Neural-network predictions for materials that may not exist (not first-principles results):

compound & functional & remark & electron barrier from the first layer into the second [eV] \\
\hline
junction between AlP0.4375As0.5625 and In0.5Al0.5As0.6875P0.3125 (substrate: GaAs(001)) & ML-HSE06+SOC & this method failed a lab check & 0.31 \\
junction between In0.5Ga0.5As0.9375Sb0.0625 and Ga0.0625In0.9375P (substrate: GaSb(001)) & ML-HSE06+SOC & this method failed a lab check & 0.39 \\